Surrogate-model predictions

## HfSiO4 (I41/amd), nearest-neighbour pair of the I_O substitutional defect and one H atom in an interstitial position
surrogate HSE06 results
remark: shallow levels aren't counted
thermodynamic +4/+2 level above the valence band: 0.25 eV

## TaN (P-6m2), Sn hopping via vacancies, WC-type, on Ta's site, paired with a vacancy of Ta
ML-estimated r2SCAN results
kinetic barrier to long-range diffusion: 3.62 eV